Machine-learning estimates, not calculations

Compound & Functional & Interface separation energy [J m⁻²] \\
\hline
MnPd(110) [P4/mmm] on top of PtTe(0001) [R-3m] & ML-estimated r²SCAN+rVV10 & 1.54 \\
Pt$_{3}$Ge(101) [I4/mcm] on top of WN(10-10) [P-6m2] & ML-estimated r²SCAN+rVV10 & 1.48 \\